Surrogate-model predictions

Q: What does ML-predicted r2SCAN+rVV10 give for Li(110) on Ta2B(101) (CuAl2 structure) (remark: this method has passed no lab check, and failed one on pairs that react)?
A: The ideal work of separation (W_sep) is 2.3 J m⁻².

Q: What does ML-predicted r2SCAN+rVV10 give for the orthorhombic BaPbO3(110)/chalcopyrite CuAlTe2(103) interface?
A: The separation work is 1.4 J m⁻².

Task: estimate the ML-predicted r2SCAN+rVV10 result for the tetragonal MoO2(100)/tetragonal TaAs(101) interface.
Answer: separation work 1.5 J m⁻²

Q: What does ML-predicted r2SCAN+rVV10 give for the fluorite-type NiSi2(111)/tetragonal MnIr(112) interface?
A: The separation work is 3.6 J m⁻².